Machine-learning estimates for real and hypothetical materials

We ran ML-r2SCAN on SrIn2SbIr2Pd2 (Amm2) and found that its estimated band gap is 0.00 eV.

When Ti2Te5 (P21/m) is calculated with ML-r2SCAN, the estimated band gap is 0.00 eV.

When potassium hexatitanate (K2Ti6O13) (C2/m) is calculated with ML-r2SCAN+rVV10, the estimated band gap is 3.28 eV.

When La2V6Cu4Ge5Ru (Pmm2) is calculated with ML-r2SCAN, the estimated band gap is 0.00 eV.

We ran ML-r2SCAN on AgCu2Ga3Mg6Se12 (Pmn21) and found that its estimated band gap is 1.35 eV.

When H18C22BrNO9 (Pna21) is calculated with ML-r2SCAN+rVV10, the estimated band gap is 2.50 eV.

We ran ML-r2SCAN on Ni2Cu2CdLi (P4/mmm) and found that its estimated band gap is 0.00 eV.

We ran ML-r2SCAN on Au10In3Y2Ca2 (Cmce) and found that its estimated band gap is 0.00 eV.

We ran ML-r2SCAN+rVV10 on Mg5Se3S2 (R-3m) and found that its estimated band gap is 2.60 eV.

We ran ML-r2SCAN on ThNiS2 (P21/c) and found that its estimated band gap is 0.61 eV.

When Zn3Dy (R-3m) is calculated with ML-r2SCAN (remark: 4f levels left out), the estimated band gap is 0.00 eV.

When AgK2SeCl (Cmc21) is calculated with ML-optB86b-vdW, the estimated band gap is 0.83 eV.